Surrogate-model predictions for materials that may not exist (not calculations)

Crystal  Theory  Remark  Formation energy relative to the pure elements [eV atom⁻¹]
Hf0.49Si0.29Al0.22O1.89 glass  ML-r2SCAN+rVV10  a learned potential made the glass  -3.37
Si0.71Ta0.19Ca0.07Ge0.03O2.025 glass  ML-r2SCAN+rVV10  a learned potential made the glass  -2.96
B0.5Ta0.44Sc0.06O1.94 glass  ML-r2SCAN+rVV10  a learned potential made the glass  -2.82
Cu7Ni49P21Si23 glass  ML-DFT-r2SCAN  a learned potential made the glass  -0.30
glassy Co53Fe10Hf25Ta12  ML-DFT-r2SCAN  a learned potential made the glass  -0.06
Hf0.63Te0.37O2 glass  ML-r2SCAN+rVV10  a learned potential made the glass  -2.74
glassy B38Fe56Zr6  ML-DFT-r2SCAN  a learned potential made the glass  -0.09
Hf23Sb18Si16Te43 glass  ML-r2SCAN+rVV10  a learned potential made the glass  -0.34
Ta0.68Ga0.25Ba0.07O2.145 glass  ML-r2SCAN+rVV10  a learned potential made the glass  -2.85
Bi6In28S66 glass  ML-r2SCAN+rVV10  a learned potential made the glass  -0.42
In0.46Sn0.29La0.25O1.645 glass  ML-r2SCAN+rVV10  a learned potential made the glass  -2.25
amorphous As14Si64Te22  ML-r2SCAN+rVV10  a learned potential made the glass  0.11
glassy B7Fe78P9Si6  ML-DFT-r2SCAN  a learned potential made the glass  -0.05
Ta0.62Zr0.24Al0.14O2.24 glass  ML-r2SCAN+rVV10  a learned potential made the glass  -3.19
Hf0.8Si0.12Ta0.08O2.04 glass  ML-r2SCAN+rVV10  a learned potential made the glass  -3.57
W0.84Ti0.1Hf0.06O2.84 glass  ML-r2SCAN+rVV10  a learned potential made the glass  -2.37
B0.71Y0.16Ge0.13O1.565 glass  ML-r2SCAN+rVV10  a learned potential made the glass  -2.63
amorphous W79Ti21  ML-DFT-r2SCAN  a learned potential made the glass  0.32
In0.5Nb0.3Sc0.2O1.8 glass  ML-r2SCAN+rVV10  a learned potential made the glass  -2.60
glassy B21Ni64Si15  ML-DFT-r2SCAN  a learned potential made the glass  -0.26
Zr0.82Al0.18O1.91 glass  ML-r2SCAN+rVV10  a learned potential made the glass  -3.59
amorphous Nb56Ti24Si20 oxide  ML-r2SCAN+rVV10  a learned potential made the glass  -2.96
amorphous Al87Si13 oxynitride with 16% N  ML-r2SCAN+rVV10  a learned potential made the glass  -2.85
Hf0.8Zr0.15Al0.05O1.975 glass  ML-r2SCAN+rVV10  a learned potential made the glass  -3.70